Output of a DFT surrogate (not first-principles results)

rhombohedral Ti2W13Mn [R-3m] by ML-r²SCAN => plasma frequency 4.34 eV
amorphous Co76P18C6 by ML-r²SCAN (remark: a learned potential made the glass) => density 8.00 g/cm³
ScP on an InAs(110) substrate by ML-r²SCAN => interface energy 0.58 J/m²
P21/c SrBiO3(011) on Ia-3 AgSbF6(110) by ML-r²SCAN+rVV10 (remark: this method failed a lab check) => work of separation 1.18 J/m²